1. LaAl0.5Y0.5O3/BiScO3 on LaScO3(001): an ML model of a dielectric-dependent hybrid with spin–orbit coupling (remark: this method failed a lab check) ΔE_v (LaAl₀.₅Y₀.₅O₃ relative to BiScO₃) -0.89 eV
2. junction between AlₓGa₁₋ₓAs (x = 0.125) and Si on a (001) Ge substrate: ML-HSE06 with spin–orbit coupling (remark: this method failed a lab check) ΔE_v (Al₀.₁₂₅Ga₀.₈₇₅As relative to Si) 0.01 eV
3. La₀.₇₆Zr₀.₁₅Al₀.₀₉O₁.₅₇₅ glass: ML-r²SCAN with HSE06's shift (remark: a learned potential made the glass; this method failed a lab check) estimated Tauc gap energy E_T 5.12 eV
4. amorphous Ta64B29Cr7: ML-r²SCAN (remark: a learned potential made the glass) energy of formation from the elements -0.14 eV/atom
5. As₈Ge₁₇Sb₁₁Se₆₄ glass: ML-r²SCAN (remark: a learned potential made the glass) static relative permittivity 11.3
6. Cs2NbBr6 in Fm-3m: ML-r²SCAN+rVV10 electron effective mass m* 2.74 m₀
7. HgAl2O4 in Fd-3m: ML-r²SCAN+rVV10 effective mass of a hole (m*_h) 1.75 m₀
8. Cmcm HfSi2(010) on Fm-3m BaO(100): ML-r²SCAN+rVV10 (remark: this method failed a lab check) ideal work of separation (W_sep) 1.48 J m-2
9. Si₀.₅₃Ba₀.₃₁Zr₀.₁₆OxNy glass (N/(N+O) = 0.35): ML-r²SCAN (remark: a learned potential made the glass) static relative permittivity 12.2
10. Ba₅Li₃ in I4/mcm, no. 140, neutral V_{Ba}, Ba-rich: ML-r²SCAN E_f 0.74 eV
11. a-TiO₁.₀₉N₀.₂₇/4H-SiC: ML-r²SCAN with hybrid band edges (remark: a learned potential made the glass; this method failed a lab check) electron barrier height -0.81 eV
12. C₁₂H₁₆N₂O₄S in C2, no. 5: ML-HSE06 high-frequency dielectric constant ε_∞ 2.61
13. Sr7Zn8CdSe8S8 in P1: ML-r²SCAN effective mass of a hole (m*_h) 1.15 m₀
14. amorphous Sb26Si41S33: ML-HSE06 (remark: a learned potential made the glass) estimated band gap E_g excluding band-tail states 1.84 eV
15. Zn₁₆Ag₂₁P₃₂Au₃ in P2/c, no. 13, at 300 K: ML-r²SCAN+rVV10 lattice contribution to thermal conductivity in the isotopically pure limit 0.68 W/(m·K)
16. GdCl₃ (gadolinium trichloride) in Cmcm, no. 63, at 300 K: ML-r²SCAN+rVV10 lattice contribution to thermal conductivity in the isotopically pure limit 2.88 W/(m·K)
17. Mg₁₀Zn₉Si₁₆GeAs₃₆ in C222, no. 21: ML-r²SCAN shear modulus G 36.6 GPa
18. Ca3Ti2Si3O12 in Ia-3d: ML-r²SCAN+U bulk modulus K 149 GPa
19. CaMg14Ga in R-3m, (10-116) surface: ML-r²SCAN specific surface energy 0.71 J m-2
20. F-43m ZnSe(110) on F-43m GaP(111)B: ML-r²SCAN+rVV10 (remark: this method failed a lab check) ideal work of separation (W_sep) 1.04 J m-2
21. CsSeHfN(001) in Pnma, no. 62, from the bulk band edges: ML-HSE06 VBM depth below vacuum 3.83 eV
22. Th₅MnGeAs₃ in Amm2, no. 38: ML-r²SCAN bulk modulus K 97 GPa
23. In0.25Ga0.75As/InAs0.375P0.1875Sb0.4375 on Ge(001): ML-HSE06 with spin–orbit coupling (remark: this method failed a lab check) ΔE_c (InAs₀.₃₇₅P₀.₁₈₇₅Sb₀.₄₃₇₅ relative to In₀.₂₅Ga₀.₇₅As) -0.11 eV
24. Ba₂MgSbAs in Cmc2₁, no. 36: ML-r²SCAN+rVV10 isotropic average of the lattice thermal conductivity tensor at 300 K without isotopic disorder (phonon Boltzmann equation, r2SCAN meta-GGA) 2.03 W/(m·K)